# Machine-learning estimates for materials that may not exist (not first-principles results)

Calculations on amorphous Ti35Si34Pt31 oxide with ML-r2SCAN+rVV10 (remark: a learned potential made the glass) yield an elastic modulus of 73 GPa.

With ML-r2SCAN+rVV10, we obtain for a-HfLaLuBaOx (Hf:La:Lu:Ba = 31:28:25:16) (remark: a learned potential made the glass) an elastic modulus of 89 GPa.

Calculations on a-La-Zr-O-N (cation ratio La:Zr = 88:12, N/(N+O) = 0.44) with ML-r2SCAN+rVV10 (remark: a learned potential made the glass) yield an elastic modulus of 71 GPa.

Calculations on amorphous Al64Fe36 oxynitride with 50% N with ML-r2SCAN+rVV10 (remark: a learned potential made the glass) yield an elastic modulus of 165 GPa.

Calculations on a-TiGeAlOx (Ti:Ge:Al = 61:20:19) with ML-r2SCAN+rVV10 (remark: a learned potential made the glass) yield an elastic modulus of 113 GPa.

With ML-r2SCAN+rVV10, we obtain for amorphous Si38N62 at 2.099 g/cm³ (remark: a learned potential made the glass) an elastic modulus of 248 GPa.

Calculations on Cu–Al–Zr metallic glass (73 at.% Cu, 14 at.% Al and 13 at.% Zr) with ML-r2SCAN meta-GGA (remark: a learned potential made the glass; the modulus is about 15% above a fully relaxed glass's) yield an elastic modulus of 99 GPa.

Calculations on amorphous Fe34Nb24P29W13 with ML-r2SCAN meta-GGA (remark: a learned potential made the glass; the modulus is about 15% above a fully relaxed glass's) yield an elastic modulus of 167 GPa.